Estimates for ideal, clean interfaces

* NbAs$_{2}$ (20-1) (C2/m)/AgInO$_{2}$ (01-12) (R-3m) junction: ML-r2SCAN+rVV10 (remark: this method failed a lab check: work of separation) ideal work of separation (W$_{sep}$) 1.51 J m-2
* RbAgO (101) (I4/mmm)/InF$_{3}$ (01-12) (R-3c) junction: ML-r2SCAN+rVV10 ideal work of separation (W$_{sep}$) 0.54 J m-2